{"formula": "La3RuSbSiO2I", "sg": "P4/nmm", "xc": "ML-r²SCAN+rVV10", "B0 [GPa]": 60}
{"formula": "Sc9Nb3Sb8Se4", "sg": "Pmc2_1, #26", "xc": "ML-r²SCAN+rVV10", "plasma frequency ωp [eV]": 1.8}